Predictions of a model fitted to DFT for materials that may not exist:

At the ML model of a learned potential level, glassy Ge0.41Sb0.39S0.2 shows a mass per unit volume of 5.01 g cm⁻³.
According to ML-DFT (r2SCAN), GaSi on amorphous ZrO2 (remark: a learned potential made the glass) has an ideal work of separation with unrelaxed surfaces of 1.51 J/m².
At the ML-r²SCAN+U level, Cs2MnNi15O23P2 (space group P2/c) shows an electron effective mass of 7.7 m₀.
According to ML-r²SCAN+rVV10, ClH10I10NP14 (space group Cm) has an estimated band gap E_g of 1.84 eV.
According to ML-HSE06 with spin–orbit coupling, the junction between InxGa1−xP (x = 0.5) and InxAl1−xP (x = 0.8125), pseudomorphic on In0.75Al0.25As(001) (remark: this method failed a lab check) has a conduction-band edge of the second layer above that of the first layer of 0.11 eV.
At the ML-r²SCAN+rVV10 and HSE06 level, C6H14N4O2 (space group C2/c) shows a static k value of 3.68.
According to ML-r²SCAN+rVV10 and HSE06, CuHNbO4 (space group Pnma) has a static k value of 16.4.
At the ML-DFT (r2SCAN) level, LiScTi2Zr6 (space group P-6m2) shows a G-modulus of 38.8 GPa.
According to ML-DFT (r2SCAN), BGa2Rh6 (space group Fm-3m) has a plasma energy of 4.82 eV.
According to ML-hybrid DFT (HSE06), Sb_Se in 2H epsilon-GaSe (remark: further charges may be stable) has a (0/-) level relative to the valence band maximum of 0.18 eV.
At the ML-r²SCAN+rVV10 level, FeH6N10P16 (space group P2_1/c) shows an electron effective mass of 8.3 m₀.
At the ML-r²SCAN+rVV10 level, glassy Te0.8Mg0.2O1.8 (remark: a learned potential made the glass) shows a density (d) of 5.26 g cm⁻³.
According to ML-DFT (r2SCAN), the (11-20) facet of BiCu2Rh3 (space group P-62m) has a surface formation energy of 1.38 J/m².
According to ML-DFT (r2SCAN), neutral Vac_Rh in Ba2GeRh (space group R3m) (Rh-rich growth conditions) has an energy of formation of 0.94 eV.
At the ML-DFT (r2SCAN) level, Cs2Li3O6Os (space group R3) shows an electron effective mass of 5.7 m₀.
At the ML-DFT (r2SCAN) level, rhodium in platinum at 650 K shows a Gibbs free energy of grain boundary segregation of 0.07 eV.
According to ML-DFT (r2SCAN), Y2TiCu3 (space group P63/mmc) has a G-modulus of 29.9 GPa.
According to ML-HSE06 with spin–orbit coupling, In0.5Ga0.5As/In0.875Al0.125P on InP(110) (remark: this method failed a lab check) has a conduction-band edge of the second layer above that of the first layer of 0.41 eV.
At the ML-DD-RSH-CAM level, Vac_Te in BiGeTe (space group Pnna) (remark: further charges may be stable) shows a (0/-) level relative to the valence band maximum of 0.78 eV.
According to ML-r²SCAN+rVV10, Cu(001) on top of Mo2N(101) (remark: this method failed a lab check) has a work of separation of 2.96 J/m².
According to ML-r²SCAN+rVV10, CuCd2GaSe2S2 (space group Cm) has an estimated band gap E_g of 0.10 eV.
At the ML-r²SCAN+rVV10 with HSE06 band edges level, the α-In2Se3 monolayer (tetrahedral In down)/Ni(100) interface (remark: this method failed a lab check) shows an electron Schottky barrier of 0.23 eV.
According to ML-r²SCAN+rVV10, Au and Pb on each other's sites in PbAu2Te2 (space group I41/amd) (charge: 0) has a formation energy of a close antisite pair of 1.16 eV.
According to ML-DFT (r2SCAN), RbS2Yb (space group R-3m) (remark: without LO-TO splitting) has a top zone-centre optical mode of 264 1/cm.
According to ML-DFT (r2SCAN), Ti3Sn on amorphous HfSiO4 (remark: a learned potential made the glass) has an ideal work of separation with unrelaxed surfaces of 1.39 J/m².
According to ML-r²SCAN+rVV10, the (01-14) facet of Ca2CdSn3Te6 (space group P-3m1) has an ionization potential of 4.31 eV.
At the ML-DFT (r2SCAN) level, the (100) facet of PdSi3 (space group Pna2_1) shows a surface formation energy of 1.07 J/m².
At the ML-r²SCAN+rVV10 level, BiGe2La6Te3 (space group C2/m) shows a formation enthalpy of -1.55 eV atom⁻¹.
At the ML-DFT (r2SCAN) level, a neutral N vacancy in ZnGe8N10 (space group C2) (N-rich) shows an energy of formation of 1.78 eV.
At the ML-r²SCAN with HSE06's shift level, glassy LaSiAlOxNy (La:Si:Al = 51:41:8, O:N = 82:18) (remark: a learned potential made the glass; this method failed a lab check) shows an estimated Tauc optical gap of 4.60 eV.
According to ML-DFT (r2SCAN), LiS2Sm (space group R-3m) has an electron effective mass of 0.50 m₀.
According to ML-r²SCAN+rVV10, CdMg4Se4Te (space group Imm2) has an estimated band gap E_g of 2.16 eV.